Calculated results with some random noise added

The As_{N}-Sn_{Ga} complex in wurtzite gallium mononitride (P6₃mc, hexagonal) was studied in approximate HSE06 hybrid DFT, where its binding energy (positive if they attract) (between neutral defects) equals 0.17 eV.